All results below come from a machine-learned surrogate that estimates what the named method would give; none is a calculation or measurement. Some random noise has been added.

For a substitutional nitrogen atom where Nb3Rh (relaxed from COD 1538197) meets Si(110) (remark: an idealized interface), we find the ML-predicted r2SCAN segregation energy to be -4.1 eV.
Based on ML-predicted HSE06, the association energy (neutral pair from neutral constituents, positive if bound) for a Cr–S defect pair (Cr(Si)–S(Si)) in silicon (Si) is estimated at 1.8 eV.
Within the ML-predicted r2SCAN+rVV10 approximation, the work of separation for Pt(111) deposited over an amount of nitrogen equivalent to 0.20 ML on HfO2(001) (baddeleyite type) (remark: this method failed a lab check: a work of adhesion's change between two substrates) takes the value 1.1 J/m2.
According to ML-predicted HSE06, the binding energy (positive if they attract) (between neutral defects) for Al-site vanadium adjacent to a F interstitial defect in theta-Al2O3 equals 5.5 eV.
The ML-predicted r2SCAN+rVV10 prediction for the film-substrate work of separation (including relaxation, with the impurity remaining on the surface where it is more stable) of Pt(001) bonded to rock salt-structured LiCl(001) with carbon at a dose of 4.8e14 cm^-2 in between (remark: this method failed a lab check: a work of adhesion's change between two substrates) is 0.4 J/m2.
ML-predicted r2SCAN predicts the relaxed interfacial work of separation for an overlayer of Mo(110) on A-type sesquioxide-structured La2O3(0001) with nitrogen at a coverage of 0.73 ML at the buried interface (remark: not checked against measurements) to be 1.2 J/m2.
